formula	symmetry	functional	birefringence at 589 nm
C10H17N3O5	#2	ML-r2SCAN+rVV10 shifted to the HSE06 gap	0.26
C14H32Br6P2Re	#2	ML-r2SCAN+rVV10 shifted to the HSE06 gap	0.073
Li2ZnGeO4	#31	ML-r2SCAN shifted to the HSE06 gap	0.0188
Ag2CdSnS4	#121	ML-r2SCAN+rVV10 shifted to the HSE06 gap	0.138
Sr2Mg3Cd5As5Cl5	P21	ML-r2SCAN+rVV10 shifted to the HSE06 gap	0.193
C2H6N4S2	#127	ML-r2SCAN+rVV10 shifted to the HSE06 gap	0.29
CdCeAsP	#160	ML-r2SCAN+rVV10 shifted to the HSE06 gap	0.50
Fr2PaHBr4F	#10	ML-r2SCAN+rVV10 shifted to the HSE06 gap	0.058
SrCdInCl5	#15	ML-r2SCAN+rVV10 shifted to the HSE06 gap	0.049
Sc2FeCuSe2O2	P-1	ML-r2SCAN shifted to the HSE06 gap	0.69
Ba6PdSe5	C2/m	ML-r2SCAN+rVV10 shifted to the HSE06 gap	0.0117
K3YSc2S6	#12	ML-r2SCAN shifted to the HSE06 gap	0.164
NaPb2IO6	#14	ML-r2SCAN shifted to the HSE06 gap + spin-orbit coupling	0.037
CaYCuTe2O	Cmcm	ML-r2SCAN shifted to the HSE06 gap	0.225
Ba9V2S12	#160	ML-r2SCAN+rVV10 shifted to the HSE06 gap	0.069
MgCoCuF8	Fdd2	ML-r2SCAN shifted to the HSE06 gap	0.119
K2NaLaBr6	#14	ML-r2SCAN+rVV10 shifted to the HSE06 gap	0.0071
LiSnBrCl4	#12	ML-r2SCAN+rVV10 shifted to the HSE06 gap	0.080
Pb5Bi17O23(VO4)5	#8	ML-r2SCAN shifted to the HSE06 gap	0.045
RaCa2In6O12	P-6	ML-r2SCAN shifted to the HSE06 gap	0.0233
SnHg2Cl6	#2	ML-r2SCAN+rVV10 shifted to the HSE06 gap	0.29
CaWF5	P21/c	ML-r2SCAN+U shifted to the HSE06 gap	0.0159
Li4AlGa3O8	#166	ML-r2SCAN shifted to the HSE06 gap	0.042
Fe3Ag4BO8	#99	ML-r2SCAN+rVV10 shifted to the HSE06 gap	0.057